Estimates for ideal, clean interfaces

Crystal & Method & Remark & Result \\
\hline
Rh(111) on top of NbC(110) & ML-r2SCAN+rVV10 & this method has passed no lab check, and failed one on pairs that react & ideal work of separation (W_sep) 4.91 J/m² \\
Pm-3m LaSn3(110) on P212121 ZnO2H2(001) & ML-r2SCAN+rVV10 & this method failed a lab check: work of separation & separation work 1.18 J/m² \\
LaPd3(111) (Pm-3m)/Ba2ZnN2(001) (I4/mmm) junction & ML-r2SCAN+rVV10 & this method failed a lab check: work of separation & separation work 1.14 J/m² \\
P4/mcc TaTe4(100) on C2/c Y2SiO5(10-1) & ML-r2SCAN+rVV10 & this method failed a lab check: work of separation & separation work 0.36 J/m² \\
Pnma Ni2Si(101) on Pnma NiGe(001) & ML-r2SCAN+rVV10 & - & separation work 2.9 J/m² \\
P63/mmc Ru(0001) on P6/mmm ThNi2(10-11) & ML-r2SCAN+rVV10 & - & separation work 4.01 J/m² \\
LaCu2(10-11) (P6/mmm)/TaRu(110) (P4/mmm) junction & ML-r2SCAN+rVV10 & - & separation work 3.13 J/m² \\
Mo2N(001) (I41/amd)/MoS2(0001) (P63/mmc) junction & ML-r2SCAN+rVV10 & this method failed a lab check: work of separation & separation work 1.21 J/m² \\
Cu2CdSnTe4(101) (I-42m)/SiC2N4(110) (Pn-3m) junction & ML-r2SCAN+rVV10 & - & separation work 0.4 J/m² \\
Ti2InN(0001) (P63/mmc)/Zr(10-11) (P63/mmc) junction & ML-r2SCAN+rVV10 & - & separation work 3.86 J/m² \\
SrNb4O6(001) (P4/mmm)/NbAu2(11-20) (P6/mmm) junction & ML-r2SCAN+rVV10 & - & separation work 1.73 J/m² \\
NbIr(101) (P4/mmm)/Cu6Sn5(001) (C2/c) junction & ML-r2SCAN+rVV10 & - & separation work 2.87 J/m² \\